Estimates for ideal, clean interfaces

a film of cubic aluminum arsenide (111)A on C54 RuAl2(001) was studied in ML-predicted r2SCAN+rVV10, where its work of separation equals 1.8 J/m².
R-3m Ti5Al2C3(0001) on R-3m PtTe(0001) was studied in ML-predicted r2SCAN+rVV10, where its work of separation equals 2.7 J/m².